Mg2Ni3InGe (Pmma) | ML-r²SCAN | formation energy with spin-orbit coupling: -0.24 eV/atom
Ba2H2F7 (P-1) | ML-r2SCAN+rVV10 | formation energy with spin-orbit coupling: -3.02 eV/atom
Sc7Ti2Nb2SiN12 (Imma) | ML-r²SCAN | formation energy with spin-orbit coupling: -1.84 eV/atom
CaY2Ir9 (R-3m) | ML-r²SCAN | formation energy with spin-orbit coupling: -0.54 eV/atom